Neural-network predictions for known or invented materials (not simulated directly):

With ML-r²SCAN+rVV10 with HSE06 band edges, we obtain for a SrAg5(11-21) (P6/mmm)/WSe2(0001) (P6_3/mmc) Schottky contact (remark: this method failed a lab check) a ΦBn of 0.38 eV.
With ML-HSE06 hybrid DFT, we obtain for the (0 1 2) SnTi3TeSe9Cl2 surface (Fmmm) (from the bulk band edges) an ionization potential of 5.80 eV.
Calculations on the interface of In0.125Ga0.875Sb with GaAs0.4375Sb0.5625, (001) orientation, at the in-plane lattice constant of In0.75Ga0.25As with ML-HSE06 + spin-orbit coupling (remark: this method failed a lab check) yield a conduction-band offset (GaAs0.4375Sb0.5625 minus In0.125Ga0.875Sb) of -0.32 eV.
With ML-r²SCAN with HSE06's shift, we obtain for melt-quenched amorphous GeAlOx (Ge:Al = 70:30) (remark: a learned potential made the glass; this method failed a lab check) an estimated optical band gap Eg from the Tauc plot of 4.54 eV.
Calculations on the interface of In0.5625Al0.0625Ga0.375As with Al0.6875Ga0.3125Sb, (110) orientation, at the in-plane lattice constant of GaSb with ML-HSE06 + spin-orbit coupling (remark: this method failed a lab check) yield a conduction-band offset (Al0.6875Ga0.3125Sb minus In0.5625Al0.0625Ga0.375As) of 1.41 eV.
With ML-r²SCAN+rVV10 and HSE06, we obtain for MoCuK2CsBr10 (Ama2) a high-frequency dielectric constant of 5.08.
Calculations on the Zr2Si/AlN(000-1) contact with ML-r²SCAN with HSE06 band edges (remark: this method failed a lab check) yield a ΦBn of 1.96 eV.
With ML-r²SCAN with HSE06 band edges, we obtain for interstitial N in Ti3GeO8 (C222) (in the growth that favours it most) (remark: further charges may be stable) a defect formation energy at mid-gap of 4.75 eV.
With ML-r²SCAN+rVV10, we obtain for amorphous Si86N14 oxynitride with 80% N (remark: a learned potential made the glass) a density of 3.18 g/cc.
With ML-r²SCAN+rVV10, we obtain for melt-quenched amorphous HfScInOx (Hf:Sc:In = 59:35:6) (remark: a learned potential made the glass) a density of 7.61 g/cc.
Calculations on the (0 0 1) CoFe4 surface (I4/mmm) with ML-r2SCAN meta-GGA yield an electron work function of 3.78 eV.
With ML-r²SCAN+rVV10, we obtain for ML ZrSe2 on a Td-MoTe2 electrode an unrelaxed work of separation W_sep of 0.27 J/m^2.